Machine-learning estimates, not calculations

At the estimated HSE06 level, an Al atom occupying a Si lattice site adjacent to a Co interstitial defect in 4H-SiC (P63mc, no. 186) shows an E_b for Fermi energy at the valence band edge (positive means attraction) of 1.2 eV.